## Ca6InNi5As7 [Cmc2_1]
ML-r²SCAN results
ρλ: 31 ×10⁻¹⁶ Ω m²

## Al6FeCo3CuPt2 [R-3m]
ML-r²SCAN results
ρλ: 21 ×10⁻¹⁶ Ω m²

## Ca2Cu3Pd2 [C2/m]
ML-r²SCAN results
ρλ: 16 ×10⁻¹⁶ Ω m²

## Zr2Pd9Te [P4/mmm]
ML-r²SCAN results
ρλ: 24 ×10⁻¹⁶ Ω m²

## WSnSe [Pmn2_1]
ML-r2SCAN+rVV10 results
ρλ: 30 ×10⁻¹⁶ Ω m²

## TcIr2 [Cmcm]
ML-r²SCAN results
ρλ: 7 ×10⁻¹⁶ Ω m²

## SrCu2Si2 [I4/mmm]
ML-r²SCAN results
ρλ: 12 ×10⁻¹⁶ Ω m²

## Ca3Zn14Cu7Pt3 [P-1]
ML-r²SCAN results
ρλ: 16 ×10⁻¹⁶ Ω m²

## Y6Ir5Au [Immm]
ML-r²SCAN results
ρλ: 16 ×10⁻¹⁶ Ω m²

## CaSc2Ge9 [P4/mmm]
ML-r²SCAN results
ρλ: 10 ×10⁻¹⁶ Ω m²

## PdMnRu2 [Fm-3m]
ML-r²SCAN results
ρλ: 9 ×10⁻¹⁶ Ω m²

## CaPd3As [P4/nmm]
ML-r²SCAN results
ρλ: 19 ×10⁻¹⁶ Ω m²

## Lu2YC [P3m1]
ML-r²SCAN results
ρλ: 38 ×10⁻¹⁶ Ω m²

## Zn16Cu4RuRh [C222]
ML-r²SCAN results
ρλ: 15 ×10⁻¹⁶ Ω m²

## Ca2Mo2Sb2OF2 [P-6m2]
ML-r²SCAN results
ρλ: 48 ×10⁻¹⁶ Ω m²

## Zr10ScAl2Ga3 [P4/mmm]
ML-r²SCAN results
ρλ: 18 ×10⁻¹⁶ Ω m²